Machine-learning estimates, not calculations

ML-r2SCAN+rVV10 gives the rhombohedral Ge4As2Te7(0001)/cubic ZrO2(111) interface an interface separation energy of 0.29 J/m2.

ML-r2SCAN+rVV10 predicts that the α-Ga(100)/monoclinic Te2O5(100) interface (remark: this method failed a lab check: work of separation) has an interface separation energy of 2.36 J/m2.

ML-r2SCAN+rVV10 gives P21/c MoO2(10-1) on R-3m Sb2Te3(0001) (remark: this method failed a lab check: work of separation) an interface separation energy of 0.28 J/m2.

ML-r2SCAN+rVV10 gives the orthorhombic LaBO3(100)/rhombohedral MgTiO3(01-12) interface an interface separation energy of 1.31 J/m2.

ML-r2SCAN+rVV10 gives Cr(110) deposited on ZnWO4(010) (remark: this method failed a lab check: a work of adhesion's change between two substrates) a work of interfacial separation per unit area of 1.87 J/m2.

ML-r2SCAN+rVV10 gives the cubic ZrOS(100)/tetragonal AgGaS2(101) interface an interface separation energy of 1.24 J/m2.

ML-r2SCAN+rVV10 gives the ζ-Fe2N-type W2C(111)/tetragonal MgH2(110) interface (remark: this method failed a lab check: work of separation) an interface separation energy of 2.54 J/m2.

ML-r2SCAN+rVV10 predicts that Pa-3 RuSe2(100) on F-43m AlSb(100) has an interface separation energy of 1.72 J/m2.

ML-r2SCAN+rVV10 predicts that the cubic Laves phase YRh2(111)/monoclinic Al2Ge2O7(110) interface (remark: this method failed a lab check: work of separation) has an interface separation energy of 2.96 J/m2.

ML-r2SCAN+rVV10 gives the hexagonal Ru(0001)/cubic LiZn(100) interface an interface separation energy of 2.9 J/m2.

ML-r2SCAN+rVV10 gives the tetragonal Ti5Se4(110)/cubic RbAu(110) interface (remark: this method failed a lab check: work of separation) an interface separation energy of 0.86 J/m2.

ML-r2SCAN+rVV10 predicts that the hexagonal NbSe2(0001)/SiC(110) [F-43m] interface (remark: this method failed a lab check: work of separation) has an interface separation energy of 0.71 J/m2.

ML-r2SCAN+rVV10 predicts that the cubic FeRh(111)/face-centered cubic Pb(100) interface has an interface separation energy of 2.37 J/m2.

ML-r2SCAN+rVV10 gives the orthorhombic IrGe(001)/hexagonal Sm(0001) interface an interface separation energy of 3.6 J/m2.

ML-r2SCAN+rVV10 predicts that the orthorhombic TiGe2(001)/hexagonal Hf(0001) interface has an interface separation energy of 3.8 J/m2.

ML-r2SCAN+rVV10 predicts that I41/a SrWO4(001) on Cmc21 Bi2GeO5(100) has an interface separation energy of 1.08 J/m2.

ML-r2SCAN+rVV10 predicts that the cubic Ba3SnO(110)/cubic TbNiSb(110) interface (remark: this method failed a lab check: work of separation) has an interface separation energy of 1.13 J/m2.

ML-r2SCAN+rVV10 predicts that P-3m1 Nd2O3(0001) on I-42d ZnSiAs2(110) has an interface separation energy of 0.99 J/m2.

ML-r2SCAN+rVV10 gives the cubic BaF2(111)/cubic GaP(110) interface an interface separation energy of 0.63 J/m2.

ML-r2SCAN+rVV10 gives the rhombohedral Ca2PI(0001)/rhombohedral KErTe2(0001) interface an interface separation energy of 0.23 J/m2.

ML-r2SCAN+rVV10 gives the tetragonal Na2HgO2(110)/cubic GaAs(110) interface an interface separation energy of 0.47 J/m2.

ML-r2SCAN+rVV10 gives Fm-3m YH2(111) on P42/mnm CoF2(110) (remark: this method failed a lab check: work of separation) an interface separation energy of 1.27 J/m2.

ML-r2SCAN+rVV10 gives Pm-3m NbIr3(100) on I4/mcm Zr2Ni(110) an interface separation energy of 5.61 J/m2.

ML-r2SCAN+rVV10 gives C2/m Ni3Sn4(100) on P63mc GaN(11-20) (remark: this method failed a lab check: work of separation) an interface separation energy of 1.86 J/m2.